Estimates for ideal, clean interfaces

When Cu3Au-type NbIr3(100)/Cu3Au-type VIr3(111) is calculated with ML-estimated r2SCAN+rVV10, the work of separation is 5.73 J/m².
When P42/mnm IrO2(110) on P42/mnm ZnF2(101) is calculated with ML-estimated r2SCAN+rVV10 (remark: this method failed a lab check: work of separation), the work of separation is 1.68 J/m².
We ran ML-estimated r2SCAN+rVV10 on NiAs-type RhTe(10-10)/hexagonal Cd(10-11) and found that its work of separation is 1.16 J/m².
We ran ML-estimated r2SCAN+rVV10 on Im-3m K(110) on Fd-3m ZrW2(110) and found that its work of separation is 1.13 J/m².
When the Au(111)/Al-ended aluminium diboride-type AlB2(0001) interface is calculated with ML-estimated r2SCAN+rVV10 (remark: this method has passed no lab check, and failed one on pairs that react), the work of separation is 3.05 J/m².
We ran ML-estimated r2SCAN+rVV10 on cubic HfN(100)/rutile-type RuO2(110) and found that its work of separation is 4.09 J/m².
When P21/c Ca3WO6(001) on I-42m Cu2CdSnS4(001) is calculated with ML-estimated r2SCAN+rVV10, the work of separation is 1.07 J/m².
We ran ML-estimated r2SCAN+rVV10 on Zn(0001) on CoSi(110) (FeSi structure) (remark: this method has passed no lab check, and failed one on pairs that react) and found that its work of separation is 1.8 J/m².
We ran ML-estimated r2SCAN+rVV10 on TiAl3-type NbGa3(001)/cubic SrTiO3(110) (remark: this method failed a lab check: work of separation) and found that its work of separation is 1.27 J/m².
When Fd-3m LaRh2(100) on P63/mmc La(0001) is calculated with ML-estimated r2SCAN+rVV10, the work of separation is 3.15 J/m².
When hexagonal Hf2S(10-10)/tetragonal Bi2O2Se(101) is calculated with ML-estimated r2SCAN+rVV10 (remark: this method failed a lab check: work of separation), the work of separation is 1.66 J/m².
When orthorhombic NiGe(001)/scheelite HfGeO4(001) is calculated with ML-estimated r2SCAN+rVV10 (remark: this method failed a lab check: work of separation), the work of separation is 0.55 J/m².
When orthorhombic BaAu2P4(001)/tetragonal BaTiO3(110) is calculated with ML-estimated r2SCAN+rVV10, the work of separation is 0.82 J/m².
When trigonal HfTe2(0001)/cubic V3Si(100) is calculated with ML-estimated r2SCAN+rVV10, the work of separation is 1.54 J/m².
When Fm-3m RbF(100) on I4/mmm Sm2O2Te(103) is calculated with ML-estimated r2SCAN+rVV10, the work of separation is 0.54 J/m².
We ran ML-estimated r2SCAN+rVV10 on Fd-3m HfMo2(100) on Cmcm V2B3(010) and found that its work of separation is 4.78 J/m².
We ran ML-estimated r2SCAN+rVV10 on MgCu2-type YNi2(100)/tetragonal Nb4O5(100) and found that its work of separation is 3.34 J/m².
When Pm-3m HoRh(110) on Fm-3m YH2(110) is calculated with ML-estimated r2SCAN+rVV10, the work of separation is 1.91 J/m².
When I41md NbP(101) on R-3m RbHoO2(0001) is calculated with ML-estimated r2SCAN+rVV10 (remark: this method failed a lab check: work of separation), the work of separation is 0.63 J/m².
When I4/mmm TiH2(101) on Fm-3m LaSb(100) is calculated with ML-estimated r2SCAN+rVV10, the work of separation is 1.17 J/m².
We ran ML-estimated r2SCAN+rVV10 on orthorhombic Mo2C(101)/cubic Nb3Pt(111) and found that its work of separation is 5.23 J/m².
When the Ti(0001)/spinel-type MgGa2O4(001) interface is calculated with ML-estimated r2SCAN+rVV10 (remark: this method failed a lab check: a work of adhesion's change between two substrates), the work of separation is 2.59 J/m².
When P42/mnm FeF2(001) on Fm-3m LuN(100) is calculated with ML-estimated r2SCAN+rVV10, the work of separation is 2.17 J/m².
We ran ML-estimated r2SCAN+rVV10 on Fe2P-type Pd2Si(10-10)/tetragonal RbAlF4(111) (remark: this method failed a lab check: work of separation) and found that its work of separation is 0.4 J/m².
We ran ML-estimated r2SCAN+rVV10 on trigonal Pr2O3(0001)/cubic TlBr(110) and found that its work of separation is 0.56 J/m².
We ran ML-estimated r2SCAN+rVV10 on Pm-3m TiTc(111) on P63/mmc Sr(0001) and found that its work of separation is 2.44 J/m².
When cubic NaBr(100)/cubic Ar(100) is calculated with ML-estimated r2SCAN+rVV10, the work of separation is 0.09 J/m².
When I41/amd Sn(101) on Pm-3m HoHg(111) is calculated with ML-estimated r2SCAN+rVV10, the work of separation is 2.14 J/m².
We ran ML-estimated r2SCAN+rVV10 on Ni(001) on LiYF4(101) (scheelite structure) (remark: this method failed a lab check: a work of adhesion's change between two substrates) and found that its work of separation is 0.62 J/m².
We ran ML-estimated r2SCAN+rVV10 on tetragonal NbAs(101)/orthorhombic MoGe2(001) and found that its work of separation is 3.61 J/m².
When Cmc21 Ge2ON2(110) on I-4 ZnGa2S4(100) is calculated with ML-estimated r2SCAN+rVV10, the work of separation is 0.57 J/m².
When tetragonal Nb3Si(100)/cubic Y2Ti2O7(100) is calculated with ML-estimated r2SCAN+rVV10 (remark: this method failed a lab check: work of separation), the work of separation is 1.78 J/m².